According to ML-r2SCAN, an Ir3Nb/a-SiO2 stack (remark: a learned potential made the glass; this method failed a lab check) has a Φ_m,eff of 4.53 eV.
At the ML-r2SCAN level, a GaLu/a-ZrO2 stack (remark: a learned potential made the glass; this method failed a lab check) shows a Φ_m,eff of 3.59 eV.
At the ML-r2SCAN level, an Ag3Zr/a-Al2O3 stack (remark: a learned potential made the glass; this method failed a lab check) shows a Φ_m,eff of 3.94 eV.
At the ML-r2SCAN level, Ir3Cd on amorphous Al2O3 (remark: a learned potential made the glass; this method failed a lab check) shows a Φ_m,eff of 4.29 eV.
At the ML-r2SCAN level, a crystalline Ni3WN4/a-Al2O3 stack, with 4.5 O/nm² at the interface (remark: a learned potential made the glass; this method failed a lab check) shows a Φ_m,eff of 5.21 eV.
At the ML-r2SCAN level, a crystalline Sc3Nb/a-HfO2 stack (remark: a learned potential made the glass; this method failed a lab check) shows a Φ_m,eff of 3.43 eV.
According to ML-r2SCAN, a largely disordered ReCo/a-HfO2 stack (remark: a learned potential made the glass; this method failed a lab check) has a Φ_m,eff of 4.40 eV.
According to ML-r2SCAN, CuSc on amorphous HfO2 (remark: a learned potential made the glass; this method failed a lab check) has a Φ_m,eff of 3.38 eV.